Compound, Symmetry, Theory, C33 [GPa]
Mg2Ag2Au3, C2/m, ML-r2SCAN, 141
MgZr4InFe2, P422, ML-r2SCAN, 135
NbPt8, I4/mmm, ML-r2SCAN, 359
MgTaVO6, P21212, ML-r2SCAN, 205
Hf5Co3, P4/mmm, ML-r2SCAN, 212
Ti3Ni7Sn12Pd2, P-3m1, ML-r2SCAN, 192
GeAsP2, P-1, ML-r2SCAN, 49
Sr3Ga4Al7, C2/m, ML-r2SCAN, 114
Bi2O2(SeO4), Ccce, ML-r2SCAN, 179
Ti3C2H2, R-3m, ML-r2SCAN, 404
ZnSi2Ni5Pd15, P4/mmm, ML-r2SCAN, 232
Mg8ZrTaPd, P4/mmm, ML-r2SCAN, 83